ML estimates for possibly hypothetical materials (not calculations).

1. Ru(0001)/Al-ended 211 MAX-type Ta$_{2}$AlC(0001) interface: ML-r²SCAN+rVV10 (remark: this method failed a lab check) W$_{sep}$ 4.93 J m⁻²
2. Fe(110)/Y-ended aluminium diboride-type YB$_{2}$(11$\bar{2}$1) interface: ML-r²SCAN+rVV10 (remark: this method failed a lab check) W$_{sep}$ 2.94 J m⁻²
3. CuAu(101) on Sc2Si2O7(110) (thortveitite structure): ML-r²SCAN+rVV10 (remark: this method failed a lab check) W$_{sep}$ 0.67 J m⁻²
4. W(110)/B-ended aluminium diboride-type YB$_{2}$(0001) interface: ML-r²SCAN+rVV10 (remark: this method failed a lab check) W$_{sep}$ 6.34 J m⁻²
5. RuAl(110)/Sc-ended aluminium diboride-type ScB$_{2}$(11$\bar{2}$1) interface: ML-r²SCAN+rVV10 (remark: this method failed a lab check) W$_{sep}$ 2.83 J m⁻²
6. Mo(110)/TiAl-ended antiperovskite-type Ti$_{3}$AlC(111) interface: ML-r²SCAN+rVV10 (remark: this method failed a lab check) W$_{sep}$ 5.28 J m⁻²
7. Ni(001)/X1 oxyorthosilicate-type La$_{2}$SiO$_{5}$(100) interface: ML-r²SCAN+rVV10 (remark: this method failed a lab check) W$_{sep}$ 1.38 J m⁻²
8. CuAu(101)/α-MoB-type WB(110) interface: ML-r²SCAN+rVV10 (remark: this method failed a lab check) W$_{sep}$ 2.78 J m⁻²
9. Au(111)/Al-ended 211 MAX-type Ti$_{2}$AlC(0001) interface: ML-r²SCAN+rVV10 (remark: this method failed a lab check) W$_{sep}$ 2.97 J m⁻²
10. Tl(0001)/pseudobrookite-type Ta$_{3}$N$_{5}$(110) interface: ML-r²SCAN+rVV10 (remark: this method failed a lab check) W$_{sep}$ 0.72 J m⁻²
11. CuAu(101)/anti-rutile-type Ti$_{2}$N(110) interface: ML-r²SCAN+rVV10 (remark: this method failed a lab check) W$_{sep}$ 3.18 J m⁻²
12. Au(111)/thortveitite-type Y$_{2}$Si$_{2}$O$_{7}$(111) interface: ML-r²SCAN+rVV10 (remark: this method failed a lab check) W$_{sep}$ 0.64 J m⁻²
13. Os(0001)/antifluorite-type Na$_{2}$O(110) interface: ML-r²SCAN+rVV10 (remark: this method failed a lab check) W$_{sep}$ 1.27 J m⁻²
14. Ni(001)/lithiophosphate-type Li$_{3}$PO$_{4}$(110) interface: ML-r²SCAN+rVV10 (remark: this method failed a lab check) W$_{sep}$ 0.70 J m⁻²
15. Pt(111)/CrB-type TaB(111) interface: ML-r²SCAN+rVV10 (remark: this method failed a lab check) W$_{sep}$ 5.00 J m⁻²
16. Au(001)/anti-CdI2-type Nb$_{2}$C(0001) interface: ML-r²SCAN+rVV10 (remark: this method failed a lab check) W$_{sep}$ 4.20 J m⁻²
17. Na(110)/Zr-ended aluminium diboride-type ZrB$_{2}$(0001) interface: ML-r²SCAN+rVV10 (remark: this method failed a lab check) W$_{sep}$ 1.31 J m⁻²
18. CoAl(110) on BaO(110) (rock salt structure): ML-r²SCAN+rVV10 (remark: this method failed a lab check) W$_{sep}$ 1.30 J m⁻²
19. Ag(001) on SiC(11−20) (4H structure): ML-r²SCAN+rVV10 (remark: this method failed a lab check) W$_{sep}$ 1.85 J m⁻²
20. Ag(111)/scheelite-type CaMoO$_{4}$(112) interface: ML-r²SCAN+rVV10 (remark: this method failed a lab check) W$_{sep}$ 0.55 J m⁻²
21. La(001)/Hf-ended orthorhombic perovskite-type SrHfO$_{3}$(101) interface: ML-r²SCAN+rVV10 (remark: this method failed a lab check) W$_{sep}$ 1.69 J m⁻²
22. Bi(0001)/α-MoB-type WB(112) interface: ML-r²SCAN+rVV10 (remark: this method failed a lab check) W$_{sep}$ 1.05 J m⁻²
23. Mo(110)/Nb-ended 211 MAX-type Nb$_{2}$AlC(0001) interface: ML-r²SCAN+rVV10 (remark: this method failed a lab check) W$_{sep}$ 5.43 J m⁻²
24. CuAu(101)/ζ-Fe2N-type Mo$_{2}$C(111) interface: ML-r²SCAN+rVV10 (remark: this method failed a lab check) W$_{sep}$ 2.90 J m⁻²